Values estimated by a neural network for materials that may not exist (not simulated directly).

With ML-r2SCAN meta-GGA, we obtain for Li$_{2}$ZnSn (space group Fm-3m, #225) a plasma frequency of 7.05 eV. With ML-r²SCAN with HSE06's shift, we obtain for a-As$_{25}$Si$_{34}$Te$_{41}$ (remark: a learned potential made the glass; this method failed a lab check) a predicted Tauc gap of 1.07 eV. With ML-r²SCAN with HSE06 band edges, we obtain for Ga$_{\mathrm{Mg}}$ in Sr$_{3}$Mg$_{2}$Cu$_{2}$As$_{4}$ (space group P-3m1, #164) (at the chemical potential limit most favorable to the defect) (remark: further charges may be stable) a formation energy with Fermi level in mid gap of 0.61 eV. Calculations on In dissolved in Ag at 550 K with ML-r2SCAN meta-GGA yield a free energy of segregation to grain boundaries of -0.13 eV. Calculations on Na$_{2}$MgSbI (space group P4/nmm, #129) with ML-r2SCAN meta-GGA yield a predicted band gap of 1.64 eV. Calculations on a neutral Ti vacancy in Mg2TiGeO6 (space group R3) (Ti-rich) with ML-r2SCAN meta-GGA yield a formation energy of 15.42 eV. Calculations on the (10-11) facet of Zr$_{2}$SnC (space group P6$_{3}$/mmc, #194) with ML-RPBE yield an adsorption energy of OH by RPBE of -1.87 eV. With ML-r²SCAN+D3, we obtain for a-Al$_{25}$As$_{13}$Te$_{62}$ (remark: a learned potential made the glass) a formation energy of -0.18 eV/atom. With ML-r2SCAN meta-GGA, we obtain for Sc2In2Re2S5O5 (space group I4/m) a mean lattice thermal conductivity with one isotope of each element at 300 K by the Boltzmann equation in r2SCAN of 3.3 W/(m K). With ML-HSE06 hybrid DFT, we obtain for Cl$_{\mathrm{O}}$ in K$_{2}$TiO$_{3}$ (space group Cmcm, #63) (remark: further charges may be stable) a transition level above valence band (+1/0) of 3.87 eV. Calculations on Br$_{\mathrm{O}}$ in C$_{10}$H$_{9}$BrN$_{2}$O$_{3}$ (space group P-1, #2) with ML-HSE06 hybrid DFT (remark: further charges may be stable) yield a transition level above valence band (+1/0) of 1.30 eV. Calculations on the germanium telluride (11-20) [R3m]/indium monoselenide (0001) [P6$_{3}$/mmc] interface with ML-r²SCAN+rVV10 (remark: this method failed a lab check) yield a work of separation of 0.25 J/m². With ML-r²SCAN+rVV10, we obtain for amorphous In50Zn31Mg10Ga9 oxide (remark: a learned potential made the glass) a density of 6.11 g/cm³. Calculations on C$_{14}$H$_{13}$BrN$_{2}$OS (space group P-1, #2) with ML-r²SCAN+rVV10 yield a mean electron effective mass of 6.0 m_e. With ML-r²SCAN+rVV10 on a learned potential's paths, we obtain for selenium diffusing interstitially in Y$_{4}$CoSe$_{2}$S (space group P2/m, #10) (path: the easiest) a migration barrier of 1.07 eV. With ML-r²SCAN+U, we obtain for Sc$_{2}$Mn$_{2}$O$_{7}$ (space group C222, #21) (at a temperature of 300 K) an isotopically pure lattice thermal conductivity of 4.7 W/(m K). Calculations on oxygen diffusion via vacancies in TiWO$_{5}$ (space group P4/nmm, #129) (ion charge: -2, path: the easiest) with ML-r²SCAN on a learned potential's paths yield a migration barrier of 0.76 eV. Calculations on B$_{12}$Ni$_{34}$Ti$_{54}$ metallic glass with ML-r2SCAN meta-GGA (remark: a learned potential made the glass; the modulus is about 15% above a fully relaxed glass's) yield a Young's modulus of 118 GPa. Calculations on SrCuCrTeO$_{2}$ (space group Cmcm, #63) with ML-r2SCAN meta-GGA yield a mean electron effective mass of 2.20 m_e. With ML-r2SCAN meta-GGA, we obtain for the C–Nb antisite pair in Nb$_{4}$C$_{2}$SbAs (space group P-6m2, #187) (charge: 0) an energy to exchange two nearby atoms of 9.31 eV. With ML-r2SCAN meta-GGA, we obtain for Ga4Rh2S9 (space group P6322) a mean lattice thermal conductivity with one isotope of each element at 300 K by the Boltzmann equation in r2SCAN of 8.2 W/(m K). With ML-r2SCAN meta-GGA, we obtain for a neutral N vacancy in Nb2NS (space group P63/mmc) (N-rich) a formation energy of 2.29 eV. Calculations on sodium oxide (111) [Fm-3m] deposited on ditellurium pentoxide (001) [P2$_{1}$] with ML-r²SCAN+rVV10 with HSE06 band edges yield a valence offset (film less substrate) of 1.88 eV. With ML-r2SCAN meta-GGA, we obtain for SrCa$_{2}$Ir (space group Amm2, #38) a bulk modulus of 30.0 GPa.